# Predictions of a model fitted to DFT for known or invented materials (not first-principles results)

We ran ML-r2SCAN meta-GGA on a dilute Cu solute in Pt (Fm-3m) and found that its solution energy E_sol (elemental solute reference) is -0.45 eV.